Output of a DFT surrogate.

ML-r2SCAN predicts that HfIn (Cmcm, no. 63) has a ħω_p (intraband, unscreened) of 3.9 eV. ML-r2SCAN predicts that GdMgRh2Ge4 (Immm, no. 71) has a ħω_p (intraband, unscreened) of 3.2 eV. ML-r2SCAN predicts that VNi2SnAs (P4/mmm, no. 123) has a ħω_p (intraband, unscreened) of 2.9 eV. ML-r2SCAN gives Zn17Sn2 (R-3m) a ħω_p (intraband, unscreened) of 6.4 eV. ML-r2SCAN gives Ba2SrSc (Immm, no. 71) a ħω_p (intraband, unscreened) of 1.8 eV. ML-r2SCAN predicts that La3Ni2Cr2Ga4 (R3m) has a ħω_p (intraband, unscreened) of 2.4 eV. ML-r2SCAN predicts that Hf3Ni2 (R-3c, no. 167) has a ħω_p (intraband, unscreened) of 2.4 eV. ML-r2SCAN predicts that Hf3Zr5N2 (Ibam, no. 72) has a ħω_p (intraband, unscreened) of 3.1 eV.